Approximate values from a learned model for known or invented materials (not first-principles results):

Formula; Symmetry; System; Theory; Result
Ba₅CuP₂; I4/mcm; -; ML-r²SCAN+rVV10; transverse speed of sound 1.48 km/s
ordered In₂.₅Ga₀.₅S₂; I4/m; -; ML-r2SCAN meta-GGA; CIELAB lightness L* 72.3
ordered Ba₀.₅Sr₁.₅Sn; Pmc2₁; at a temperature of 300 K; ML-r2SCAN meta-GGA; v_median of heat-carrying phonons 1.55 km/s
Mg₅NIn₄; P4/mmm; -; ML-r2SCAN meta-GGA; opaque-surface solar absorptance α_sol 21.1 %
K3SI; R3; -; ML-r2SCAN meta-GGA; magnitude of the hydrostatic piezoelectric coefficient d_h 3.21 pC/N
Bi₂PdO₄; P4/ncc; at a temperature of 300 K; ML-r2SCAN meta-GGA; median mean free path of heat carriers 68 nm
Mg₇Mn₃V₃O₁₃; R3; -; ML-r²SCAN shifted to the HSE06 gap; direct-transition absorption coefficient α(589 nm) 0.0 per μm
TiSb₂O₆F₂; C2/m; -; ML-r2SCAN meta-GGA; estimated band gap volume deformation potential -4.80 eV
Al₈In₃Ni₄Sn; I4/mmm; -; ML-r2SCAN meta-GGA; figure of merit ρ_0λ 13.7 ×10⁻¹⁶ Ω m²
Lu₅GeBi₄; I4/m; -; ML-r²SCAN+rVV10; spectral extent of optical hyperbolicity 0.000 eV
ordered Ta₀.₅Nb₂.₅Ru; I4/mmm; -; ML-r2SCAN meta-GGA; rms Fermi velocity ⟨v_F²⟩^(1/2) 6.39 ×10⁵ m/s
BZr₃Se₃; P6₃/m; -; ML-r2SCAN meta-GGA; interband contribution to ε_2 at 1.25 eV 9.6